Within ML-HSE06 on a learned potential's paths, migration of the O vacancy in monoclinic dysprosium tantalum oxide (DyTaO4) (C2/c) (ion charge: -2, path: the easiest) is found to have an Em of 0.73 eV.